According to ML-DFT-HSE06, Bi16PdMoSb14Se48 in Cm, monoclinic has an estimated bandgap of 0.6 eV.
At the ML-DFT-r2SCAN level, Ca2YSnO in P4/mmm, tetragonal shows a ΔE_f of -1.7 eV atom⁻¹.
At the ML-DFT-r2SCAN level, MgMn4S6 in P-1, triclinic shows a bulk modulus K of 63 GPa.
According to ML-HSE06 with spin–orbit coupling, a GaAsP (25% P)/GaAsSb (56.25% Sb) heterostructure, strained to InP (001) (remark: this method failed a lab check) has a VBO (GaAs0.75P0.25 relative to GaAs0.4375Sb0.5625) of -0.3 eV.
According to ML-DFT-r2SCAN, Mo9Be9AlSi8 in I4mm, tetragonal has a bulk modulus K of 213 GPa.
According to ML-DFT-r2SCAN, Ta5Sn2BPt2 in Cmmm, orthorhombic has a bulk modulus K of 189 GPa.
At the ML-DFT-r2SCAN level, YCo3 deposited on GaAs(110) shows an energy per unit interface area of -0.2 J/m2.
According to ML-r²SCAN+rVV10, In7Sn3Bi2 in P2/m has a bulk modulus K of 46 GPa.
According to ML-DFT-r2SCAN, an isolated Ni solute atom in wolfram has an enthalpy of dissolution of the solute from its elemental form of 1.3 eV.
According to ML-DFT-HSE06, the (11-1) facet of NaAlSi2O6 in C2/c, monoclinic (from the bulk band edges) has a valence band maximum below the vacuum level of 8.7 eV.
According to ML-DFT-r2SCAN, HgCdZn2S4 in I-42m, tetragonal has a low-frequency dielectric constant of 11.
According to ML-r²SCAN+rVV10, the (13-3) surface of Rb3Y8S12 in C2/m has a surface formation energy of 0.6 J/m2.
At the ML-r²SCAN+rVV10 level, a-In$_2$O$_3$-GeO$_2$-TiO$_2$-SnO$_2$ (molar ratio 28.2:35.9:28.2:7.7) (remark: a learned potential made the glass) shows a mass density ρ_m of 5.6 g/cc.
According to ML-DFT-r2SCAN, AgTbSnTe4 in I-4 has an optical dielectric constant calculated with r2SCAN of 10.
According to ML-DFT-HSE06, a vacancy on the Sr sublattice (V_Sr) in SrW2O7 in Cmc2_1, orthorhombic (remark: further charges may be stable) has a (0/−) level relative to the valence band maximum of 0.9 eV.
According to ML-r²SCAN, quasi-harmonic to first order, In3Sn in P2_1/m, monoclinic has a mean linear thermal expansion coefficient at room temperature from r2SCAN of 23 ×10⁻⁶ K⁻¹.
According to ML-DFT-HSE06, rubidium cobalt trichloride in P6_3/mmc, hexagonal has an estimated bandgap of 4.3 eV.
According to ML-DFT-r2SCAN, Cd in the Al matrix (T = 900 K) has a segregation free energy at grain boundaries (ΔF_seg) of -0.4 eV.
According to ML-DFT-r2SCAN, an isolated Hf solute atom in elemental chromium in Im-3m, cubic has an enthalpy of dissolution of the solute from its elemental form of 1.4 eV.
According to ML-r²SCAN, quasi-harmonic to first order, CIrO3 in Pnma, orthorhombic has a mean linear thermal expansion coefficient at room temperature from r2SCAN of 6 ×10⁻⁶ K⁻¹.
According to ML-DFT-r2SCAN, dibarium trisilicate in P2_1/c, monoclinic has a bulk modulus K of 64 GPa.
At the ML-r²SCAN+U level, Ca2MnWO6 in R3, rhombohedral shows a ΔE_f of -2.8 eV atom⁻¹.
According to ML-DFT-r2SCAN, the (001) facet of Y8C4O3 in C2/m, monoclinic has a H adsorption energy (r2SCAN) of -1.3 eV.
According to ML-r²SCAN with HSE06 band edges, a vacancy on the F sublattice (V_F) in ordered In1.5Al0.5F3 in C2, monoclinic (remark: further charges may be stable) has a (+/0) level relative to the valence band maximum of 1.6 eV.
At the ML-HSE06 with spin–orbit coupling level, an In0.375Ga0.625As0.5Sb0.5/In0.1875Al0.6875Ga0.125Sb heterostructure, strained to InP (110) (remark: this method failed a lab check) shows a CBO (In0.1875Al0.6875Ga0.125Sb relative to In0.375Ga0.625As0.5Sb0.5) of 0.3 eV.
At the ML-DFT-r2SCAN level, a Mg3Sc gate electrode on a-SiO2 (remark: a learned potential made the glass) shows an unrelaxed work of separation of 1.4 J/m2.
According to ML-DFT-HSE06, an In dopant on a Sn site (In_Sn) in Al4SnSe7 in Pc, monoclinic (remark: further charges may be stable) has a (0/−) level relative to the valence band maximum of 1.2 eV.
According to ML-HSE06 with spin–orbit coupling, an In0.125Al0.3125Ga0.5625As/Al0.75Ga0.25As0.5Sb0.5 heterostructure, strained to In0.0625Ga0.9375As (110) (remark: this method failed a lab check) has a VBO (In0.125Al0.3125Ga0.5625As relative to Al0.75Ga0.25As0.5Sb0.5) of -0.5 eV.
According to ML-DFT-HSE06, thallium(I) orthovanadate in Pnma, orthorhombic has an estimated bandgap of 3.2 eV.
At the ML-r²SCAN+rVV10 with HSE06 band edges level, Cd(0001) on LiF(001) (rock salt structure) shows a barrier height Φ_Bn of 5.9 eV.
At the ML-DFT-HSE06 level, TlPaF5 in C2/c, monoclinic shows an estimated bandgap of 3.3 eV.
According to ML-r²SCAN+rVV10, the Ag2F(01-11)/Si(110) interface (remark: this method failed a lab check) has a work of separation of 2.2 J/m2.